ML-r²SCAN gives La3S2Rh6Pt [R-3m] an ω<sub>p</sub> of 2.9 eV.
ML-r²SCAN predicts that Bi2AmO4Br [P4/mmm] has an ω<sub>p</sub> of 0.5 eV.